Estimates, from a fitted model

entry: Mg2Co2GeC | ML-estimated bulk modulus | 144 GPa
entry: Cd2MoW2O5F12 | ML-estimated refractive index n | 1.71
entry: Sr4Zn2.7Ba0.3F14 | ML-estimated rigidity | 28.1 GPa
entry: Tb2CoAl8 | ML-estimated Debye temperature | 483 K